Surrogate-model predictions

estimated r²SCAN+rVV10 run on Ba(110)/tugarinovite-structured MoO2(100) (remark: this method has passed no lab check, and failed one on pairs that react) finished: work of separation (WoS) = 1.9 J/m^2
estimated r²SCAN+rVV10 run on Sc3InN(100) [Pm-3m] grown on VNi3(101) [I4/mmm] finished: work of interfacial separation = 4.07 J/m^2